Properties predicted by machine learning for real and hypothetical materials (not first-principles results):

Calculations on In5Sb12Te83 glass with ML-r2SCAN+rVV10 (remark: a learned potential made the glass) yield a Young's modulus E of 20.6 GPa.
Calculations on SrMgAl [Pnnm] with ML-r²SCAN yield a predicted band gap of 0.00 eV.
With ML-r²SCAN, we obtain for the (110) surface of Zn2TeSe [P-4m2] (from the bulk band edges) an ionization energy of 5.54 eV.
Calculations on CsCl-type TbZn(110) on top of trigonal MgBr2(0001) with ML-r2SCAN+rVV10 with HSE06 band edges (remark: this method failed a lab check; 4f levels left out) yield a Schottky barrier height for electrons of 0.54 eV.